Hg4SnSe6 [Cc, monoclinic] by ML-r2SCAN + SOC -> conduction-electron spin splitting 1 meV
C17H11V3Te3 [P21, monoclinic] by ML-r2SCAN + SOC -> conduction-electron spin splitting 0 meV
Sr8B7O2N11S4 [C2] by ML-r2SCAN + SOC -> conduction-electron spin splitting 0 meV
Cs3GeS3 [C2/m, monoclinic] by ML-r2SCAN + SOC -> conduction-electron spin splitting 0 meV
KTaCl6 (potassium hexachlorotantalate(V)) [C2/c, monoclinic] by ML-r2SCAN + SOC -> conduction-electron spin splitting 0 meV
Ba8Cd2Sb14Te3Se28 [Cc] by ML-r2SCAN + SOC -> conduction-electron spin splitting 6 meV
Rb12Ag3Po3AuO [R3, rhombohedral] by ML-r2SCAN + SOC -> conduction-electron spin splitting 0 meV
KV2SbO8 [Pnma] by ML-r2SCAN + SOC -> conduction-electron spin splitting 0 meV